Machine-learning estimates, not calculations

cubic Fe (110) grown on orthorhombic Sr2SnS4 (100)
functional: estimated r2SCAN+rVV10
remark: this method failed a lab check: work of separation
ideal work of separation (W_sep): 1.45 J/m^2

I4/mcm W5Si3(110) on R-3m RbTbSe2(10-11)
functional: estimated r2SCAN+rVV10
remark: this method failed a lab check: work of separation
ideal work of separation (W_sep): 1.15 J/m^2

antifluorite Li2O (111) grown on β-Zr2N2S (0001)
functional: estimated r2SCAN+rVV10
ideal work of separation (W_sep): 0.41 J/m^2

C49 ZrSi2 (010) grown on orthorhombic Co2Si (001)
functional: estimated r2SCAN+rVV10
ideal work of separation (W_sep): 4.57 J/m^2

cubic Nb3Sn (100) grown on tetragonal CuAl2 (211)
functional: estimated r2SCAN+rVV10
ideal work of separation (W_sep): 3.49 J/m^2

fcc Au (100) grown on rock-salt KH (100)
functional: estimated r2SCAN+rVV10
remark: this method failed a lab check: work of separation
ideal work of separation (W_sep): 0.93 J/m^2

C49 ZrSi2 (010) grown on monoclinic NdS2 (010)
functional: estimated r2SCAN+rVV10
remark: this method failed a lab check: work of separation
ideal work of separation (W_sep): 2.11 J/m^2

hexagonal MgB2 (10-10) grown on tetragonal MoSi2 (101)
functional: estimated r2SCAN+rVV10
ideal work of separation (W_sep): 3.72 J/m^2